Approximate values from a learned model for known or invented materials (not calculations).

We ran ML-r2SCAN meta-GGA on Ca2PtSn [P4/mmm, no. 123] and found that its bulk modulus is 53 GPa.

We ran ML-r2SCAN meta-GGA on the (1-11) surface of SrBa3B2Sb2O12 [P1] and found that its surface energy is 0.91 J/m².

We ran ML-r2SCAN meta-GGA on the (10-1) surface of TlAg(TeO4)2 [C2/m] and found that its ionization energy is 6.81 eV.

We ran ML-HSE06 hybrid DFT on PdF4 [Fdd2, no. 43] and found that its electronic permittivity is 3.41.

We ran ML-r2SCAN meta-GGA on FeZn5Tb2 [I4/mmm, no. 139] and found that its plasma frequency is 3.16 eV.

When Ac2GeTe4 [R-3m, no. 166] is calculated with ML-r2SCAN+rVV10, the static dielectric constant is 44.0.

We ran ML-r2SCAN meta-GGA on a-B19.1Hf15.7Na3.4O61.8 (remark: a learned potential made the glass) and found that its static dielectric constant is 9.8.

When one carbon and one phosphorus atom with their lattice sites swapped in P6H5Ir2C12N5 [P1, no. 1] (charge: 0) is calculated with ML-r2SCAN+rVV10, the energy to exchange two nearby atoms is 2.43 eV.

We ran ML-r2SCAN meta-GGA on Ta3Cu8Al [P3m1] and found that its formation energy is -0.06 eV per atom.

When crystalline Hf3TcC4 on amorphous HfSiO4 with 7 O/nm² between them is calculated with ML-r2SCAN meta-GGA (remark: a learned potential made the glass; this method failed a lab check), the effective work function is 4.19 eV.

We ran ML-r2SCAN+rVV10 on Al (111) [Fm-3m] deposited on TiIr3 (100) [Pm-3m] (remark: this method failed a lab check) and found that its work of separation is 5.93 J/m².

We ran ML-r2SCAN+rVV10 on LiZrAgBr3Cl3 [P-31m, no. 162] and found that its electron effective mass is 2.60 electron masses.

We ran ML-HSE06 with spin–orbit coupling on In0.4375Ga0.5625As/In0.375Al0.5Ga0.125As on In0.25Al0.75As(001) (remark: this method failed a lab check) and found that its hole barrier from the first layer into the second is 0.29 eV.

When Ba3Ra3Cr4W2O18 [P6_3/mmc, no. 194] is calculated with ML-r2SCAN, quasi-harmonic to first order, the mean linear thermal expansion at 300 K by r2SCAN is 9.8 10⁻⁶/K.

When a-Si–Zr–Ga–O–N (28.4 at.% Si, 7 at.% Zr, 1.5 at.% Ga, 43.6 at.% O and 19.6 at.% N) is calculated with ML-r2SCAN meta-GGA (remark: a learned potential made the glass), the static dielectric constant is 7.9.

We ran ML-r2SCAN+rVV10 with HSE06 band edges on Fm-3m TaC(100) on P-4m2 AlInAs2(100) [zincblende (110)] (remark: this method failed a lab check) and found that its electron barrier is 0.72 eV.

We ran ML-HSE06 hybrid DFT on a (010) slab of GdNbO4 [P2/c, no. 13] (from the bulk band edges) and found that its ionization energy is 8.38 eV.

When a La atom occupying a Ba lattice site in MgBaSe2 [P-4m2, no. 115] is calculated with an ML model of the study of a defect (r2SCAN+rVV10, against HSE06's band edges, with one trapped carrier's self-interaction removed) (remark: further charges may be stable), the defect's formation energy in mid-gap, under the growth that favours it is -0.66 eV.

When MgBr2 (0001) [P-3m1] deposited on Ba3As2O8 (0001) [R-3m] is calculated with ML-r2SCAN+rVV10 (remark: this method failed a lab check), the work of separation is 0.22 J/m².

We ran ML-r2SCAN with HSE06 band edges on YGa6/AlGaN2 (000-1) (remark: this method failed a lab check) and found that its electron barrier is 1.82 eV.

When AuPb2 on β-Ga2O3(001) is calculated with ML-r2SCAN with HSE06 band edges (remark: this method failed a lab check), the electron barrier is 0.81 eV.

When a missing N atom in SnPb2N4 [Pmm2, no. 25] is calculated with ML-DD-RSH-CAM (remark: further charges may be stable), the transition level above valence band (+1/0) is 0.70 eV.

We ran ML-r2SCAN meta-GGA on SrCo4Si2 [P4/nmm] and found that its estimated band gap is 0.00 eV.

When amorphous Lu60Ti35P5 oxide is calculated with ML-r2SCAN+rVV10 (remark: a learned potential made the glass), the Young's modulus is 116 GPa.